Ti₄Fe₄Si₇ (#139) was studied in ML-r2SCAN (remark: without LO-TO splitting), where its top zone-centre optical mode equals 493 cm-1.
Within ML-r2SCAN, the (112) face of Ca₅In₂Fe₂Ni₁₀ (#140) is found to have an E_vac − EF of 3.02 eV.